Estimates, from a fitted model

Columns: ML-estimated energy gap [eV]; ML-estimated high-frequency dielectric constant; ML-estimated modulus of elasticity [GPa]; ML-estimated volume modulus [GPa]; ML-estimated melting point [K]
FeMgMo₃O₈ (iron magnesium molybdenum oxide) is 1.05 5.6 178 157 1529
RbCeSiTe3Se is 1.70 5.6 26.7 20.0 1158
Li₄.₈Fe₀.₂TeO₆ is 3.03 3.28 132 88 1298
LaCrN₃ (lanthanum chromium nitride) is 0.90 12.0 212 165 1870
Ba3Rh2F12 is 3.20 2.49 58 49.4 1181
CsPb0.35Sn0.65Br3 is 1.86 5.1 21.3 17.6 779
Li3DySb2 is 0.53 11.2 79 45.5 1444
Ga₀.₉₃Mn₀.₀₇N (gallium manganese nitride) is 2.93 5.2 252 194 2096